Rough figures, taken from calculations and perturbed at random

approximate hybrid DFT (HSE06) predicts that the W_{Hf}–S_{O} center in monoclinic HfO₂ (remark: a level of S_O–W_Hf may be missing) has a complex binding energy (energy released on pairing) for S_{O}⁰ + W_{Hf}²⁺ → (S_{O}–W_{Hf})²⁺ of 0.17 eV.

approximate hybrid DFT (HSE06) predicts that the W_{In}–Sn_{Ga} center in InGaZnO₄ (P2/m, no. 10) (chemically ordered alloy) (remark: Sn_Ga–W_In(+2) can rearrange into a lower defect) has a complex binding energy (energy released on pairing) for neutral defects of 0.58 eV.

approximate hybrid DFT (HSE06) gives the O_{N}–Cd_{Ga} center in GaN a complex binding energy (energy released on pairing) for Cd_{Ga}⁻ + O_{N}⁺ → (Cd_{Ga}–O_{N})⁰ of 0.97 eV.

approximate hybrid DFT (HSE06) gives the Va_{O}–Ga_{Hf} center in ordered Hf₀.₅Zr₀.₅O₂ (Pc, no. 7) (chemically ordered alloy) a complex binding energy (energy released on pairing) for Ga_{Hf}⁻ + Va_{O}⁰ → (Ga_{Hf}–Va_{O})⁻ of 1.32 eV.

approximate hybrid DFT (HSE06) gives the Zr_{Al}–Be_{Al} center in AlN a complex binding energy (energy released on pairing) for neutral defects of 4.26 eV.

approximate hybrid DFT (HSE06) predicts that the Hᵢ–Mg_{Al} center in theta-Al₂O₃ has a complex binding energy (energy released on pairing) for neutral defects of 5.57 eV.

approximate hybrid DFT (HSE06) predicts that the Va_{Al}–N_{O} center in rhombohedral perovskite LaAlO₃ has a complex binding energy (energy released on pairing) for Fermi level at the conduction band minimum of -0.63 eV.

approximate hybrid DFT (HSE06) gives the P_{C}–Ge_{Si} center in 4H-SiC (P6₃mc, no. 186) a complex binding energy (energy released on pairing) for Ge_{Si}⁰ + P_{C}⁺ → (Ge_{Si}–P_{C})⁺ of -0.12 eV.

approximate hybrid DFT (HSE06) gives the Sn_{Si}–C_{O} center in quartz (SiO₂) (P3₂21, no. 154) an ε(0/−) − Ev of 4.28 eV.

approximate hybrid DFT (HSE06) predicts that the Va_{O}–Hf_{La} center in A-La₂O₃ has a complex binding energy (energy released on pairing) for Hf_{La}⁻ + Va_{O}²⁻ → (Hf_{La}–Va_{O})³⁻ of 0.7 eV.

approximate hybrid DFT (HSE06) gives the Oᵢ–Ta_{Zr} center in baddeleyite (ZrO₂) (remark: Ta_Zr–O_i(-2) is lower with its parts further apart) an Ec − ε(−/2−) of 0.59 eV.

approximate hybrid DFT (HSE06) gives Ge on Ga's site next to S on O's site in beta-Ga2O3 (C2/m) an ε(3+/+) − Ev of 0.9 eV.